Properties predicted by machine learning for materials that may not exist (not first-principles results).

ML-r2SCAN gives a (010)-oriented surface of SrSiN2 (#33) a valence band maximum below the vacuum level of 3.0 eV.

ML-r2SCAN0 predicts that lanthanum sesquioxide (La2O3) (#12) has a static k value of 26.

ML-r2SCAN+rVV10 on a learned potential's paths predicts that interstitial S (S(i)) diffusion in Li5GaS4 (#111) (path: the easiest) has a diffusion energy barrier of 0.5 eV.

ML-r2SCAN gives a dilute Ni solute in Sn (I41/amd) an impurity solution energy relative to its pure element of 0.6 eV.

ML-r2SCAN predicts that a (110)-oriented surface of TiNi4As2 (#136) has a CO adsorption energy (r2SCAN) of -2.1 eV.

ML-r2SCANh predicts that Hf3Nb3Cr2Bi3O20 (P1) has an ion-clamped dielectric constant of 5.3.

ML-HSE06 + SOC predicts that Al0.0625Ga0.9375N/Mg0.0625Zn0.9375O on GaN(10−10) (remark: this method failed a lab check) has a valence band offset ΔEv (positive if lower in the second layer) of -0.1 eV.

ML-HSE06 + SOC gives the In0.1875Ga0.8125P0.5Sb0.5/Ge heterojunction, pseudomorphic on GaAs(110) (remark: this method failed a lab check) a valence band offset ΔEv (positive if lower in the second layer) of -0.1 eV.

ML-r2SCAN+rVV10 predicts that Ge14Si34Sb25Te27 glass (at.%) (remark: a learned potential made the glass) has a Young's modulus of 40 GPa.

ML-RPBE gives the (0001) surface of BaMnTeO6 (P312) a H adsorption energy (RPBE) of -0.6 eV.

ML-r2SCAN gives Ir dissolved in Ti at 800 K a free energy of solute segregation to grain boundaries of -0.5 eV.

ML-r2SCAN+rVV10 with HSE06 band edges gives the Mo vacancy (VMo) in Mo2TcSe3I (#2) (remark: further charges may be stable) an acceptor ionization energy (0/−) of 0.6 eV.

ML-r2SCAN with HSE06 band edges predicts that F vacancy in NaLuF4 (P-1) (remark: further charges may be stable) has an acceptor ionization energy (0/−) of 8.2 eV.

ML-r2SCAN with HSE06 band edges predicts that Si incorporated on the Al sublattice (SiAl) in cuprous tetrachloroaluminate (CuAlCl4) (#112) (Δμ at the growth limit of lowest defect ΔHf) (remark: further charges may be stable) has a formation energy with the Fermi level at midgap of 1.9 eV.

ML-r2SCAN predicts that Hf3Co3GaSn2 (Imm2) has a bulk elastic modulus of 143 GPa.

ML-HSE06 predicts that TlGeAsO6 (P-31c) has an ion-clamped dielectric constant of 4.2.